Estimates, from a fitted model

ML-estimated energy gap [eV]:
orthorhombic Ba2HoInTe5 [Cmc2_1]: 1.35
CrCoS2: 0.54
Nb2Te10As: 0.38
orthorhombic Sr0.15Ba0.85Nd2S4 [Pnma]: 2.75
LuAl3Se3O15: 5.25
Nd2MnGeN4: 1.56
CsEu2Cl5: 3.37
Cd0.3Hg0.2In2.25Ag0.25Te4: 0.69
KW0.2Re0.8O4: 3.63
Cs2Co10H6O19: 1.61
Zn0.92Hg0.08S: 3.00
CuSi0.3In0.7S2: 1.93
SrCdGeSe4: 2.45
La3AgGeTe7: 1.13
Zn0.8Be0.2Se: 3.11
Ga1.94Fe0.06O3: 4.40